Neural-network predictions

Calculations on Rh5Pd (P4/mmm) with ML-r2SCAN meta-GGA yield a bulk modulus B of 262 GPa.